{"compound": "non-crystalline GeTe (atomic ratio Ge:Te = 13:87)", "method": "an ML model of a learned potential", "density [g/cm3]": 5.55}